At the ML-r²SCAN level, H₂Si₄C₄O (P-3m1) shows a mean lattice thermal conductivity with one isotope of each element at 300 K by the Boltzmann equation in r2SCAN of 82 W/(m K).